Estimates, from a fitted model

# ML-estimated optical refractive index; ML-estimated thermal conductivity [W/mK]
MgH4NF3: 1.39 3.45
RbLa(SO4)2: 1.63 2.30
KGaGeS4 (R-3, no. 148): 2.09 1.56
Cs7Cd3CuCl15: 1.63 0.64
MgSb: 4.10 2.90
Ca3WN4: 2.27 5.2
PbTl6O10: 2.57 2.15
Ca2HoTaCoO7: 2.06 1.63
Sb0.9Dy0.1I3: 2.96 0.390
Cl3MnRb (Pnma, no. 62): 1.67 1.06
RbIn(SiO3)2: 1.67 3.28
SrSiSb2: 3.72 2.84
SrTaF7: 1.47 1.47
Mg0.0126Ca0.0504Zr0.063Al0.874N: 2.19 7.8
CaNiGe2S6 (C2/c, no. 15): 2.47 1.66